Estimated by a model fitted to DFT

monoclinic HfO2 (P21/c), 1NN complex of the Cu interstitial with Ti on the Hf sublattice
functional: surrogate HSE06
remark: shallow levels aren't counted
(-2/-3) level measured from the valence band maximum: 5.66 eV

SiC (F-43m), Co hopping via vacancies, 3C, on Si's site, paired with a vacancy of Si, charge +2
functional: ML-estimated HSE06
migration barrier: 5.68 eV

monoclinic ZrO2, substitutional In on the Zr sublattice paired with Sc at a Zr site
functional: ML-estimated HSE06
binding energy (positive if they attract) (Fermi level at mid-gap): -0.14 eV

alpha-quartz GeO2 (P3121), Be_Ge-Co_i complex
functional: estimated HSE06
binding energy associated with Be_Ge(-2) + Co_i(+1) → Be_Ge–Co_i(-1): 2.51 eV

wurtzite GaN, first-neighbour pair formed by Mg on the Ga sublattice and interstitial Na
functional: ML-estimated HSE06
complex binding energy, Mg_Ga(-1) + Na_i(+1) → Mg_Ga–Na_i(0): 0.61 eV

β-Ga2O3, Al replacing a Ga atom next to a Mo_Ga substitution
functional: ML-HSE06
binding energy (positive if they attract) (Al_Ga(0) + Mo_Ga(+2) → Al_Ga–Mo_Ga(+2)): -0.04 eV

alpha-quartz SiO2, tellurium in place of one oxygen atom next to substitutional zirconium on the silicon sublattice
functional: ML-estimated HSE06
remark: shallow levels aren't counted
transition level below conduction band (0/-1): 0.81 eV

BN (P63/mmc), Y(i) in the +3 charge state, hexagonal
functional: surrogate r2SCAN
energy barrier for diffusion (excluding formation): 0.82 eV

diamond cubic Si, ruthenium substituting for silicon paired with tellurium replacing a silicon atom
functional: surrogate HSE06
binding energy at E_F = the valence band's top: -0.27 eV

α-Al2O3, Cl occupying one O site paired with interstitial Cu at nearest-neighbour distance
functional: surrogate HSE06
binding energy (positive if they attract) (Cl_O(+1) + Cu_i(+3) → Cl_O–Cu_i(+4)): -0.77 eV